Machine-learning estimates, not calculations

Compound	Functional	Remark	Work of separation per unit area [J/m^2]
hexagonal CaIn2P2(0001)/CaFe2O4-type strontium yttrium oxide (001)	surrogate r2SCAN+rVV10	-	1.2
P42/mnm GeO2(100) on Fm-3m PbSe(100)	surrogate r2SCAN+rVV10	-	0.43
Fm-3m ScSb(100) on Im-3m Cr(111)	surrogate r2SCAN+rVV10	-	2.06
cubic beryllium selenide (111)A/tetragonal strontium molybdate (001)	surrogate r2SCAN+rVV10	-	0.65
orthorhombic Y3Ge5(010)/orthorhombic platinum silicide (011)	surrogate r2SCAN+rVV10	-	1.83
tetragonal FeNi(001)/monoclinic strontium dialuminate (001)	surrogate r2SCAN+rVV10	this method failed a lab check: work of separation	1.89
Fm-3m ThO2(111) on I-42d AgGaSe2(101)	surrogate r2SCAN+rVV10	-	0.73
orthorhombic SrSn(010)/orthorhombic diniobium carbide (100)	surrogate r2SCAN+rVV10	-	2.07
orthorhombic BaPd(010)/cubic KHgF3(110)	surrogate r2SCAN+rVV10	this method failed a lab check: work of separation	3.03
I-42d CuAlTe2(001) on P42/mnm MgH2(110)	surrogate r2SCAN+rVV10	-	0.66
cubic nickel monoaluminide (110)/AlB2-type yttrium disilicide (10-10)	surrogate r2SCAN+rVV10	-	2.43
cubic HfRu(111)/rutile ruthenium dioxide (101)	surrogate r2SCAN+rVV10	-	4.71